## Ac₂AuRb₃S₄ (space group R3̄m, No. 166), Acᵢ migration, ion charge: 1, path: the easiest
ML-HSE06 on a learned potential's paths results
migration energy ΔE_m: 1.34 eV